According to ML-r²SCAN, Au1 Ba5 Ge3 N2 Zr4 [P-6m2] has a λ at the reflectance dip of 520 nm.
According to ML-r²SCAN, Ca5 Mn4 Rh10 Ti6 [P3m1] has a λ at the reflectance dip of 482 nm.